Surrogate-model predictions

film of Nb(110) [Im-3m] on TmTl(110) [Pm-3m] | ML-estimated r²SCAN+rVV10 | work of separation 2.83 J/m²
Im-3m Fe(110) on P6/mmm LaGa2(10-11) | ML-estimated r²SCAN+rVV10 | work of separation 2.84 J/m²
film of Ru(0001) [P63/mmc] on NiF2(110) [P42/mnm] | ML-estimated r²SCAN+rVV10 (remark: this method failed a lab check: work of separation) | work of separation 1.02 J/m²
film of NdHg(100) [Pm-3m] on FeS2(100) [Pa-3] | ML-estimated r²SCAN+rVV10 (remark: this method failed a lab check: work of separation) | work of separation 3.71 J/m²
film of Au(111) [Fm-3m] on AgInTe2(110) [I-42d] | ML-estimated r²SCAN+rVV10 (remark: this method failed a lab check: work of separation) | work of separation 1.01 J/m²
film of ScAl3(110) [Pm-3m] on FeB(001) [Pnma] | ML-estimated r²SCAN+rVV10 | work of separation 3.04 J/m²
C2/c ZrMo2O8(001) on F-43m YNiSb(110) | ML-estimated r²SCAN+rVV10 | work of separation 1.61 J/m²
film of CaMoO4(101) [I41/a] on CuInO2(11-20) [R-3m] | ML-estimated r²SCAN+rVV10 | work of separation 1.01 J/m²